Estimated by a model fitted to DFT

According to ML-predicted r²SCAN+rVV10, Al(100) deposited on NiGe(101) has a work of separation of 2.75 J/m². At the ML-predicted r²SCAN+rVV10 level, Fd-3m Pd13Te3(100) on P3121 Te(10-10) (remark: this method failed a lab check: work of separation) shows a work of separation of 1.73 J/m². According to ML-predicted r²SCAN+rVV10, Mo2C(101) deposited on Pt3Te4(0001) has a work of separation of 2.12 J/m². According to ML-predicted r²SCAN+rVV10, RuO2(110) deposited on AgCl(100) (remark: this method failed a lab check: work of separation) has a work of separation of 0.84 J/m². According to ML-predicted r²SCAN+rVV10, Pm-3m HfRu(110) on P63/mmc Er(10-10) has a work of separation of 3.26 J/m². At the ML-predicted r²SCAN+rVV10 level, tetragonal YSi2(001) deposited on FeAl3Si2(001) shows a work of separation of 2.39 J/m². At the ML-predicted r²SCAN+rVV10 level, PtTe2(0001) deposited on AlN(11-20) (remark: this method failed a lab check: work of separation) shows a work of separation of 0.6 J/m². At the ML-predicted r²SCAN+rVV10 level, bcc W(100) deposited on BaAg5(0001) shows a work of separation of 2.86 J/m². According to ML-predicted r²SCAN+rVV10, the Zr(0001)/TiAl-terminated Ti3AlN(001) interface (remark: this method has passed no lab check, and failed one on pairs that react) has a work of separation of 3.48 J/m². At the ML-predicted r²SCAN+rVV10 level, Pmmn RuB2(001) on Fm-3m LaTe(100) shows a work of separation of 2.87 J/m². According to ML-predicted r²SCAN+rVV10, ZrS(001) deposited on SiO2(110) [I-42d] (remark: this method failed a lab check: work of separation) has a work of separation of 1.26 J/m². According to ML-predicted r²SCAN+rVV10, Hf2Ge(211) deposited on Au(111) has a work of separation of 3.11 J/m². At the ML-predicted r²SCAN+rVV10 level, W2B(211) deposited on Y2BiO2(101) shows a work of separation of 1.88 J/m². According to ML-predicted r²SCAN+rVV10, PrMg(100) deposited on Co2MnSi(110) has a work of separation of 3.11 J/m². At the ML-predicted r²SCAN+rVV10 level, TiRu(100) deposited on Gd2BiO2(103) shows a work of separation of 2.75 J/m². At the ML-predicted r²SCAN+rVV10 level, P-6m2 MoP(10-10) on Fd-3m LiGa(111) shows a work of separation of 1.45 J/m². According to ML-predicted r²SCAN+rVV10, P63/mmc Ti(0001) on R-3m NaHF2(11-20) (remark: this method failed a lab check: work of separation) has a work of separation of 0.91 J/m². At the ML-predicted r²SCAN+rVV10 level, the La(001)/rutile-type TiO2(100) interface (remark: this method failed a lab check: a work of adhesion's change between two substrates) shows a work of separation of 1.89 J/m². According to ML-predicted r²SCAN+rVV10, hexagonal CdSe(11-20) deposited on KPrO2(10-14) has a work of separation of 0.56 J/m². According to ML-predicted r²SCAN+rVV10, P4/mmm FePt(001) on P-6m2 LiPd(10-10) has a work of separation of 3.82 J/m². At the ML-predicted r²SCAN+rVV10 level, V3B4(001) deposited on WB2(0001) shows a work of separation of 5.56 J/m². At the ML-predicted r²SCAN+rVV10 level, LaZn5(10-10) deposited on MgTi2O5(110) (remark: this method failed a lab check: work of separation) shows a work of separation of 1.72 J/m². At the ML-predicted r²SCAN+rVV10 level, Cmcm Sr2Ta2O7(010) on Fm-3m KI(110) shows a work of separation of 0.41 J/m². According to ML-predicted r²SCAN+rVV10, Ni2B(101) deposited on Bi2SiO5(110) (remark: this method failed a lab check: work of separation) has a work of separation of 1.24 J/m². According to ML-predicted r²SCAN+rVV10, the K(110)/rutile-type TiO2(110) interface (remark: this method failed a lab check: a work of adhesion's change between two substrates) has a work of separation of 1.32 J/m². At the ML-predicted r²SCAN+rVV10 level, the La(001)/ZrSi(210) interface (remark: this method has passed no lab check, and failed one on pairs that react) shows a work of separation of 2.27 J/m². According to ML-predicted r²SCAN+rVV10, the NiAl(110)/Hf-terminated SrHfO3(010) interface (remark: this method failed a lab check: a work of adhesion's change between two substrates) has a work of separation of 1.3 J/m². At the ML-predicted r²SCAN+rVV10 level, RhTe(10-10) deposited on ZnSnAs2(110) (remark: this method failed a lab check: work of separation) shows a work of separation of 1.23 J/m². At the ML-predicted r²SCAN+rVV10 level, P6/mmm YB2(11-20) on Pnma LaGaO3(100) (remark: this method failed a lab check: work of separation) shows a work of separation of 3.02 J/m². According to ML-predicted r²SCAN+rVV10, NbGa3(112) deposited on cubic GaN(110) (remark: this method failed a lab check: work of separation) has a work of separation of 2 J/m². At the ML-predicted r²SCAN+rVV10 level, R32 Ni3Se2(11-20) on Cmcm ScGe2(021) shows a work of separation of 2.93 J/m². At the ML-predicted r²SCAN+rVV10 level, ZnGa2O4(110) deposited on LaScO3(100) shows a work of separation of 2.75 J/m².